Q: What does ML-r2SCAN+rVV10 give for Rb2Mn3Ga2Sb2Te2 (C2/m)?
A: The ΔE<sub>f</sub> is -0.5 eV/atom.

Task: estimate the ML-r2SCAN result for CaFe<sub>3</sub>NiAg<sub>12</sub>Ir<sub>12</sub> (P-6m2).
Answer: ΔE<sub>f</sub> 0.0 eV/atom

Task: estimate the ML-r2SCAN result for Cu<sub>2</sub>HgH<sub>5</sub>F<sub>10</sub> (C2/c).
Answer: hole effective mass 23 m_e

Q: What does ML-r2SCAN give for Cs<sub>2</sub>Na<sub>2</sub>CeO<sub>4</sub> (C2/m)?
A: The hole effective mass is 7 m_e.

Task: estimate the ML-r2SCAN+rVV10 with HSE06 band edges result for monolayer InSe on TaN(110) (remark: this method failed a lab check).
Answer: barrier height Φ<sub>Bn</sub> 1.0 eV

Q: What does ML-r2SCAN give for Mg<sub>2</sub>IrAl<sub>3</sub> (Pca2<sub>1</sub>) (remark: without LO-TO splitting)?
A: The ω<sub>max</sub>(Γ) is 403 1/cm.

Task: estimate the ML-r2SCAN+rVV10 with HSE06 band edges result for the CuAu(101)/LaOBr(001) interface.
Answer: barrier height Φ<sub>Bn</sub> 1.8 eV

Q: What does ML-HSE06 + SOC give for In0.0625Ga0.9375Sb/CdS0.75Te0.25 on InP(001) (remark: this method failed a lab check)?
A: The valence-band edge of the first layer above that of the second layer is 1.5 eV.

Q: What does ML-r2SCAN+U give for Cs3Sc2O8 (C2/m)?
A: The predicted band gap is 0.1 eV.

Q: What does ML-r2SCAN give for Na4Ti9Si25Ge5 (I-42m)?
A: The plasma energy ħω_p is 2.2 eV.

Task: estimate the ML-r2SCAN+rVV10 result for a stack of two InSiTe<sub>3</sub> monolayers (remark: this method failed a lab check).
Answer: work of separation W<sub>sep</sub> 0.26 J m-2

Q: What does ML-r2SCAN give for NaHg<sub>2</sub>O<sub>2</sub>Br (P6<sub>2</sub>22)?
A: The ΔE<sub>f</sub> is -0.9 eV/atom.

Task: estimate the ML-r2SCAN result for a neutral missing La atom in La<sub>9</sub>Cu<sub>2</sub>Mg<sub>4</sub>O<sub>14</sub> (C2/m) (La-rich).
Answer: E<sub>form</sub> 1.9 eV

Task: estimate the ML-r2SCAN with HSE06 band edges result for a substitutional La impurity at the Sr site in Sr<sub>3</sub>InRhO<sub>6</sub> (R-3c) (remark: further charges may be stable).
Answer: (1+/0) CTL above the VBM 2.8 eV

Q: What does ML-r2SCAN+rVV10 with HSE06 band edges give for a film of SrMoO<sub>4</sub>(001) (I4<sub>1</sub>/a) on Ca<sub>2</sub>SnO<sub>4</sub>(101) (Pbam)?
A: The valence-band edge of the film above that of the substrate is -1.1 eV.

Task: estimate the ML model of a dielectric-dependent hybrid + SOC result for SrSn0.75Ge0.25O3/LaAlO3 on SrTiO3(001) (remark: this method failed a lab check).
Answer: valence-band edge of the first layer above that of the second layer -0.6 eV

Q: What does an ML model of the study of adsorption in HSE06 (starting from r2SCAN's structures) give for a (112)-oriented surface of Nb<sub>2</sub>S (P4/nmm)?
A: The ΔE_Cl* (HSE06) is -2.3 eV.

Task: estimate the ML-DD-RSH-CAM result for CaAl<sub>2</sub>O<sub>4</sub> (Pnma).
Answer: predicted band gap 8.8 eV

Q: What does ML-r2SCAN with hybrid band edges give for Hf<sub>0.9</sub>Mg<sub>0.1</sub>O<sub>1.9</sub> on a monolayer WSe<sub>2</sub> substrate (remark: a learned potential made the glass; this method failed a lab check)?
A: The conduction-band edge of the insulator above that of the semiconductor is 1.7 eV.

Q: What does ML-r2SCAN give for a (0001)-oriented surface of Bi<sub>6</sub>IrO<sub>12</sub> (R-3) (from the bulk band edges)?
A: The valence band maximum below the vacuum level is 5.3 eV.

Q: What does ML-r2SCAN with HSE06's shift give for amorphous Ta<sub>0.54</sub>Si<sub>0.4</sub>W<sub>0.06</sub>O<sub>2.33</sub> (remark: a learned potential made the glass; this method failed a lab check)?
A: The predicted Tauc gap is 4.7 eV.

Task: estimate the ML-r2SCAN result for HfNb<sub>2</sub> (Fd-3m).
Answer: intrinsic resistivity at 300 K 84 μΩ·cm

Task: estimate the ML-r2SCAN result for a crystalline RuN/Al<sub>2</sub>O<sub>3</sub> stack, interfacial oxygen 4.5 nm⁻² (remark: a learned potential made the glass; this method failed a lab check).
Answer: EWF 5.6 eV

Q: What does ML-r2SCAN give for the rhodium–scandium anti-site defect pair in L12 ScRh<sub>3</sub> (charge: 0)?
A: The antisite pair formation energy (nearby sites) is 1.8 eV.